## Ag(001) on Ca-ended CaTiO3(010) (orthorhombic perovskite structure)
ML-r2SCAN+rVV10 with HSE06 band edges results
electron barrier: 1.35 eV

## Pb(111) on YAlO3(100)
ML-r2SCAN+rVV10 with HSE06 band edges results
electron barrier: 3.14 eV

## Ir(001) on YAlO3(001) (orthorhombic perovskite structure)
ML-r2SCAN+rVV10 with HSE06 band edges results
electron barrier: 3.99 eV

## Ti(0001) on ZnF2(110)
ML-r2SCAN+rVV10 with HSE06 band edges results
electron barrier: 1.13 eV

## Rh(111) on CaTiO3(001)
ML-r2SCAN+rVV10 with HSE06 band edges results
electron barrier: 0.51 eV

## Nb(110) on LiYF4(112)
ML-r2SCAN+rVV10 with HSE06 band edges results
electron barrier: 3.48 eV

## TiAl(101) on rutile-type GeO2(100)
ML-r2SCAN+rVV10 with HSE06 band edges results
electron barrier: 0.04 eV

## Cu3Au(111) on MoO3(100)
ML-r2SCAN+rVV10 with HSE06 band edges results
electron barrier: 0.38 eV

## Ni(111) on CaWO4(001)
ML-r2SCAN+rVV10 with HSE06 band edges results
electron barrier: 1.36 eV

## TiN(001) on ScPO4(100)
ML-r2SCAN+rVV10 with HSE06 band edges results
electron barrier: 1.16 eV

## Cu(001) on KMgF3(110)
ML-r2SCAN+rVV10 with HSE06 band edges results
electron barrier: 3.31 eV

## Pt(001) on BeO(10−10)
ML-r2SCAN+rVV10 with HSE06 band edges results
electron barrier: 6.06 eV